formula & space group & theory & result \\
\hline
(010) BaSiN$_{2}$ surface & Cmce & ML-r2SCAN & r2SCAN-calculated hydrogen adsorption energy ΔE_H 0.4 eV \\
La2Y4Se6S3 & P21 & ML-r²SCAN+D4 & bulk modulus K 66 GPa \\